Estimates for ideal, clean interfaces

Calculations on P63/mmc Dy(0001) on F-43m BN(110) with ML-estimated r²SCAN+rVV10 (remark: this method failed a lab check: work of separation) yield a work of interfacial separation of 2.5 J m⁻².

With ML-estimated r²SCAN+rVV10, we obtain for Fm-3m InTe(110) on R-3c PrAlO3(11-20) (remark: this method failed a lab check: work of separation) a work of interfacial separation of 0.8 J m⁻².

With ML-estimated r²SCAN+rVV10, we obtain for cubic ScSe (100) on a cubic PbS (100) substrate (remark: this method failed a lab check: work of separation) a work of interfacial separation of 0.4 J m⁻².

Calculations on hexagonal YCu5 (10-10) on a cubic TbZn (100) substrate with ML-estimated r²SCAN+rVV10 yield a work of interfacial separation of 2.8 J m⁻².

With ML-estimated r²SCAN+rVV10, we obtain for Pt3Sn(111) on K-ended KMgF3(001) (cubic perovskite structure) (remark: this method failed a lab check: a work of adhesion's change between two substrates) a work of separation (WoS) of 0.4 J m⁻².

Calculations on hexagonal ZrTe (10-10) on an orthorhombic Y4C5 (100) substrate with ML-estimated r²SCAN+rVV10 yield a work of interfacial separation of 1.2 J m⁻².

Calculations on cubic Ag (100) on an orthorhombic ZrPtGe (101) substrate with ML-estimated r²SCAN+rVV10 yield a work of interfacial separation of 2.2 J m⁻².

With ML-estimated r²SCAN+rVV10, we obtain for R-3c LaCuO3(11-20) on P63mc ZnO(11-20) (remark: this method failed a lab check: work of separation) a work of interfacial separation of 1.4 J m⁻².

Calculations on hexagonal YB2 (10-10) on a cubic HfC (100) substrate with ML-estimated r²SCAN+rVV10 yield a work of interfacial separation of 5 J m⁻².

Calculations on orthorhombic ZnSb (010) on a rhombohedral Ba3Nb2O8 (01-12) substrate with ML-estimated r²SCAN+rVV10 yield a work of interfacial separation of 0.7 J m⁻².

With ML-estimated r²SCAN+rVV10, we obtain for hexagonal Mg (0001) on an orthorhombic BiVO4 (010) substrate (remark: this method failed a lab check: work of separation) a work of interfacial separation of 1.4 J m⁻².

With ML-estimated r²SCAN+rVV10, we obtain for hexagonal ThNi2 (10-10) on an orthorhombic ScSi (010) substrate a work of interfacial separation of 4.1 J m⁻².

Calculations on orthorhombic BaPdS2 (110) on a hexagonal InN (11-20) substrate with ML-estimated r²SCAN+rVV10 yield a work of interfacial separation of 0.9 J m⁻².

With ML-estimated r²SCAN+rVV10, we obtain for cubic HoTe (100) on an orthorhombic BaAg2 (112) substrate a work of interfacial separation of 1.1 J m⁻².

With ML-estimated r²SCAN+rVV10, we obtain for 6H SiC (10-10) on an orthorhombic YCuS2 (100) substrate a work of interfacial separation of 1.5 J m⁻².

With ML-estimated r²SCAN+rVV10, we obtain for orthorhombic BaMgF4 (010) on a hexagonal WS2 (0001) substrate a work of interfacial separation of 0.3 J m⁻².